Machine-learning estimates, not calculations

When interstitial Be next to interstitial Be in monoclinic HfO2 (space group P21/c) is calculated with ML-hybrid DFT (HSE06) (remark: shallow levels aren't counted), the (-2/0) CTL above the VBM is 5.42 eV. When a calcium atom occupying an aluminum lattice site paired with a lutetium atom occupying an aluminum lattice site in θ-Al2O3 (space group C2/m, no. 12) is calculated with ML-predicted hybrid DFT (HSE06) (remark: shallow levels aren't counted), the (-1/0) CTL above the VBM is 1.01 eV. We ran surrogate hybrid DFT (HSE06) on Ga on O's site next to interstitial H in alpha-quartz SiO2 (space group P3221) (remark: shallow levels aren't counted) and found that its (+2/+4) CTL above the VBM is 0.89 eV.